* NiTc₂₈Ta₇PrGe₁₇ (Cmmm, orthorhombic): ML-DFT-r2SCAN (remark: 4f moments left out) Fermi-level spin polarization magnitude 1 %
* CuAl4 (Im-3m): ML-DFT-r2SCAN Fermi-level spin polarization magnitude 5 %